Estimated by a model fitted to DFT

[ML-predicted r²SCAN+rVV10] B2 PrHg (100) deposited on trigonal Sm₂O₂Se (011̄1) (remark: this method failed a lab check: work of separation): work of separation = 2.01 J/m²